Surrogate-model predictions

With ML-predicted r2SCAN+rVV10, we obtain for a CaTe(100)/MgSe(100) junction an interface separation energy of 0.32 J/m^2.

Calculations on a GdSb(100)/Au(100) junction with ML-predicted r2SCAN+rVV10 yield an interface separation energy of 1.81 J/m^2.